Approximate values from a learned model for possibly hypothetical materials.

compound; theory; remark; result
Si with an amorphous Be0.9Y0.1O1.05 overlayer; ML-r2SCAN with hybrid band edges; "a learned potential made the glass; this method failed a lab check"; CBO (Be0.9Y0.1O1.05 minus Si) 2.59 eV
InAlAs (In content 62.5%)/AlSb heterojunction on a (110) InP substrate; ML-HSE06+SOC; this method failed a lab check; valence band step from AlSb to In0.625Al0.375As -0.67 eV
CuZn(110)/tetragonal zirconia-type ZrO2(101) interface; ML-r2SCAN+rVV10 with HSE06 band edges; -; Schottky barrier height for electrons 1.60 eV
Pm-3m LaCd(111) grown on P-421m BaSe3(100); ML-r2SCAN+rVV10; this method failed a lab check; work of interfacial separation 3.16 J m-2